Estimated by a model fitted to DFT

β′-TaRu(110)/cubic BeS(100)
functional: ML-estimated r²SCAN+rVV10
remark: this method failed a lab check: work of separation
ideal work of separation: 2.15 J/m^2

monoclinic NbTe2(10-1)/cubic Fe(110)
functional: ML-estimated r²SCAN+rVV10
ideal work of separation: 1.78 J/m^2

cubic HfRu(110)/monoclinic V2Se9(110)
functional: ML-estimated r²SCAN+rVV10
remark: this method failed a lab check: work of separation
ideal work of separation: 2.62 J/m^2

hexagonal TaSi2(10-11)/D03 LaMg3(100)
functional: ML-estimated r²SCAN+rVV10
ideal work of separation: 2.58 J/m^2

trigonal La2O2S(0001)/orthorhombic BaSiO3(001)
functional: ML-estimated r²SCAN+rVV10
ideal work of separation: 0.78 J/m^2

tetragonal Cr5B3(101)/tetragonal Sr2TiO4(001)
functional: ML-estimated r²SCAN+rVV10
remark: this method failed a lab check: work of separation
ideal work of separation: 1.59 J/m^2

tetragonal TiAlN2(001) [rock salt (100)]/cubic TiPtSn(100)
functional: ML-estimated r²SCAN+rVV10
remark: this method failed a lab check: work of separation
ideal work of separation: 1.91 J/m^2

Pm-3m YAg(110) on P63/mmc Co(0001)
functional: ML-estimated r²SCAN+rVV10
ideal work of separation: 3.12 J/m^2

orthorhombic Ag3AsS4(110)/monoclinic ZnSiO3(110)
functional: ML-estimated r²SCAN+rVV10
ideal work of separation: 0.37 J/m^2

Fm-3m La(100) on P-3m1 Li2CeP2(0001)
functional: ML-estimated r²SCAN+rVV10
remark: this method failed a lab check: work of separation
ideal work of separation: 1.74 J/m^2

Sc-terminated ScB2(11−21) with a RuAl(110) overlayer
functional: ML-estimated r²SCAN+rVV10
remark: this method has passed no lab check, and failed one on pairs that react
ideal work of separation: 2.79 J/m^2

orthorhombic V3B4(001)/cubic LaMg(100)
functional: ML-estimated r²SCAN+rVV10
ideal work of separation: 2.43 J/m^2